Estimates, from a fitted model

compound | ML-estimated energy of formation [eV/atom]
Cl3 Hg1 Rb1, -1.41
In1 S3 Tl1 Zn1, -0.73
Br1 Sn1, -0.61
K2 O7 Si3 (Pbcm), -2.97
H4 O4 Os1 S1, -0.91
In2 Pd3 (R-3m), -0.60
SmAs5O14, -1.79
Hg3 O4 V1, -1.23
S1 W1, -0.56
P2 Sr3, -1.20
Ga3 P1, -0.22
B4 Eu1, -0.55
GaP3O9, -2.41
H2 Mn1, -0.12
KAl2AgSe3.9S0.1, -1.05
Cr1 O4 Zn1, -1.72
Er1 O3 Tl1, -2.38
In2Mo2O7, -1.94
Ag2PdO3, -0.30
EuPt, -1.02
Na2TaBr6, -1.45
Sc3 Si1 (Pm-3n), -0.61
Cs2 I6 Li1 Lu1, -1.69
Hf1 Zr2, -0.05